formula, symmetry, theory, direct absorption edge (α = 10 μm⁻¹) [eV]
rhombohedral yttrium titanium tantalate (YTiTaO6), R-3m, ML-r2SCAN shifted to the HSE06 gap, 5.20
triclinic C14H13BrCl2N2O2PtS, P-1, ML-r2SCAN+rVV10 shifted to the HSE06 gap, 3.72